Surrogate-model predictions

ML-r2SCAN+rVV10 run on Co2MnGa(110) [Fm-3m] on top of ZnSe(110) [F-43m] (remark: this method failed a lab check: work of separation) finished: work of separation = 1.5 J/m²
ML-r2SCAN+rVV10 run on PbTe(100) [Fm-3m] on top of Li2AgSb(110) [F-43m] finished: work of separation = 0.69 J/m²
ML-r2SCAN+rVV10 run on Tm(0001) [P63/mmc] on top of BaAgP(0001) [P63/mmc] (remark: this method failed a lab check: work of separation) finished: work of separation = 1.26 J/m²
ML-r2SCAN+rVV10 run on Ti3Al(0001) [P63/mmc] on top of Ge2ON2(100) [Cmc21] (remark: this method failed a lab check: work of separation) finished: work of separation = 4.07 J/m²
ML-r2SCAN+rVV10 run on Ni2B(110) [I4/mcm] on top of ZrTe(10-11) [P-6m2] finished: work of separation = 3.49 J/m²
ML-r2SCAN+rVV10 run on Pd7Se4(010) [P21212] on top of MnPt(110) [P4/mmm] finished: work of separation = 2.6 J/m²
ML-r2SCAN+rVV10 run on Os(0001) coating on Ta-terminated TaN(0001) (ε-TaN structure) (remark: this method has passed no lab check, and failed one on pairs that react) finished: work of separation = 6.62 J/m²
ML-r2SCAN+rVV10 run on ZnF2(101) [P42/mnm] on top of Sr3V2O8(0001) [R-3m] finished: work of separation = 0.88 J/m²
ML-r2SCAN+rVV10 run on Ti2Se(100) [Pnnm] on top of LiPb(11-20) [R-3m] finished: work of separation = 1.69 J/m²
ML-r2SCAN+rVV10 run on PtGe(001) [Pnma] on top of AlP(100) [F-43m] (remark: this method failed a lab check: work of separation) finished: work of separation = 1.63 J/m²
ML-r2SCAN+rVV10 run on Ta5B6(010) [Cmmm] on top of Ti5Te4(110) [I4/m] finished: work of separation = 1.93 J/m²
ML-r2SCAN+rVV10 run on TaAs2(10-1) [C2/m] on top of TiO2(110) [P42/mnm] (remark: this method failed a lab check: work of separation) finished: work of separation = 0.43 J/m²
ML-r2SCAN+rVV10 run on Pm-3m CoAl(110) on P4/nmm SmSF(001) (remark: this method failed a lab check: work of separation) finished: work of separation = 1.42 J/m²
ML-r2SCAN+rVV10 run on Cmcm YGe(001) on Pna21 MgGeN2(100) (remark: this method failed a lab check: work of separation) finished: work of separation = 2.36 J/m²
ML-r2SCAN+rVV10 run on Cu3Au(100) [Pm-3m] on top of Ga2Se3(010) [Cc] (remark: this method failed a lab check: work of separation) finished: work of separation = 1.53 J/m²
ML-r2SCAN+rVV10 run on Pt(111) coating on LaOBr(001) (matlockite structure) (remark: this method failed a lab check: a work of adhesion's change between two substrates) finished: work of separation = 0.55 J/m²